Estimates for ideal, clean interfaces

compound	functional	remark	work per unit area to separate the interface into two free surfaces [J/m2]
D03 LaMg₃(110) grown on tetragonal Pd₄S(100)	ML-estimated r²SCAN+rVV10	-	3.62
Pm-3m TmTl(110) on P213 RuSi(110)	ML-estimated r²SCAN+rVV10	this method failed a lab check: work of separation	2.95